Compound; Functional; Remark; Separation work [J/m2]
bilayer YSiTe3; ML-r²SCAN+rVV10; this method failed a lab check; 0.251
bilayer MgAsSe3; ML-r²SCAN+rVV10; this method failed a lab check; 0.242
CuC3NP4Br bilayer; ML-r²SCAN+rVV10; this method failed a lab check; 0.283
Fe3S4 bilayer; ML-r²SCAN+rVV10; this method failed a lab check; 0.381
Ag2BrCl(H2O) bilayer; ML-r²SCAN+rVV10; this method failed a lab check; 0.497
MgMoSeO6 bilayer; ML-r²SCAN+rVV10; this method failed a lab check; 0.460
CrAsSe3 bilayer; ML-r²SCAN+rVV10; this method failed a lab check; 0.307
bilayer Ti2PS2; ML-r²SCAN+rVV10; this method failed a lab check; 0.371